compound; theory; remark; result
glassy Si0.29Al0.26Sr0.25Mg0.2O1.42; ML-HSE06; a learned potential made the glass; predicted Eg including tail states 5.19 eV
amorphous Si45Y29Sc26 oxide; ML-r²SCAN; a learned potential made the glass; predicted Eg including tail states 4.48 eV
amorphous Si77Mo16Ti7 oxide; ML-r²SCAN; a learned potential made the glass; predicted Eg including tail states 3.55 eV
amorphous La57Si25Ti18 oxide; ML-r²SCAN; a learned potential made the glass; predicted Eg including tail states 3.76 eV
glassy Ga20Ge46Si10Te24; ML-HSE06; a learned potential made the glass; predicted band gap Eg excluding band-tail states 1.58 eV
amorphous Sr53As47 oxynitride with 37% N; ML-HSE06; a learned potential made the glass; predicted Eg including tail states 3.37 eV
amorphous Se65Ta35 oxynitride with 18% N; ML-HSE06; a learned potential made the glass; predicted Eg including tail states 3.38 eV
amorphous Sc50Sb50 oxide; ML-r²SCAN; a learned potential made the glass; predicted Eg including tail states 3.12 eV